# Learned estimates of DFT results

Within ML-r2SCAN+rVV10 with HSE06 band edges, Pnma NiSi(111) on Cmc21 BaZnF4(110), fit 2 (remark: this method failed a lab check) is found to have a Schottky barrier Φ$_{n}$ of 2.7 eV.
Pnma SrRuO3(010) on P43212 ZnP2(001) was studied in ML-r2SCAN+rVV10 with HSE06 band edges (remark: this method failed a lab check), where its Schottky barrier Φ$_{n}$ equals 0.9 eV.
a film of zirconium monotelluride (11-20) [P-6m2] on magnesium indium sulfide (100) [Fd-3m] was studied in ML-r2SCAN+rVV10 with HSE06 band edges (remark: this method failed a lab check), where its Schottky barrier Φ$_{n}$ equals 0.2 eV.
a film of ditungsten carbide (010) [Pbcn] on molybdenum trioxide (100) [Pnma] was studied in ML-r2SCAN+rVV10 with HSE06 band edges (remark: this method failed a lab check), where its Schottky barrier Φ$_{n}$ equals 0.3 eV.
P4/mmm TiAl(110) on P-43m Cu3NbSe4(100) was studied in ML-r2SCAN+rVV10 with HSE06 band edges (remark: this method failed a lab check), where its Schottky barrier Φ$_{n}$ equals 0.8 eV.
a film of scandium trialuminide (100) [Pm-3m] on MgAl$_{2}$Se$_{4}$(0001) [R-3m] was studied in ML-r2SCAN+rVV10 with HSE06 band edges (remark: this method failed a lab check), where its Schottky barrier Φ$_{n}$ equals 0.1 eV.
Within ML-r2SCAN+rVV10 with HSE06 band edges, a film of CoGa(110) [Pm-3m] on boron nitride (110) [F-43m] (remark: this method failed a lab check) is found to have a Schottky barrier Φ$_{n}$ of 3.0 eV.
a film of molybdenum dioxide (010) [P2$_{1}$/c] on indium monosulfide (010) [Pnnm], lattice match 3 was studied in ML-r2SCAN+rVV10 with HSE06 band edges (remark: this method failed a lab check), where its Schottky barrier Φ$_{n}$ equals 0.9 eV.
Within ML-r2SCAN+rVV10 with HSE06 band edges, a film of copper dialuminide (110) [I4/mcm] on potassium tantalate (110) [Pm-3m] (remark: this method failed a lab check) is found to have a Schottky barrier Φ$_{n}$ of -0.3 eV.
Within ML-r2SCAN+rVV10 with HSE06 band edges, I41/amd Sn(110) on R-3c Ga2O3(0001) (remark: this method failed a lab check) is found to have a Schottky barrier Φ$_{n}$ of 1.3 eV.
a film of Y$_{2}$BiO$_{2}$(103) [I4/mmm] on barium titanate (11-20) [R3m] was studied in ML-r2SCAN+rVV10 with HSE06 band edges (remark: this method failed a lab check), where its Schottky barrier Φ$_{n}$ equals 0.3 eV.
a film of YPd$_{3}$(100) [Pm-3m] on scandium disilicate (010) [C2/m] was studied in ML-r2SCAN+rVV10 with HSE06 band edges (remark: this method failed a lab check), where its Schottky barrier Φ$_{n}$ equals 1.8 eV.
a film of Co$_{2}$MnSi(110) [Fm-3m] on tungsten diselenide (0001) [P6$_{3}$/mmc] was studied in ML-r2SCAN+rVV10 with HSE06 band edges (remark: this method failed a lab check), where its Schottky barrier Φ$_{n}$ equals 0.6 eV.
Within ML-r2SCAN+rVV10 with HSE06 band edges, a film of tantalum hemicarbide (01-11) [P-3m1] on Mg$_{3}$AsF$_{3}$(100) [Pm-3m] (remark: this method failed a lab check) is found to have a Schottky barrier Φ$_{n}$ of 1.4 eV.
Within ML-r2SCAN+rVV10 with HSE06 band edges, a film of Ru$_{5}$Si$_{3}$(010) [Pbam] on La$_{3}$TaO$_{7}$(001) [Cmcm] (remark: this method failed a lab check) is found to have a Schottky barrier Φ$_{n}$ of 1.9 eV.
Within ML-r2SCAN+rVV10 with HSE06 band edges, a film of dicobalt silicide (100) [Pnma] on boron arsenate (100) [I-4] (remark: this method failed a lab check) is found to have a Schottky barrier Φ$_{n}$ of 1.9 eV.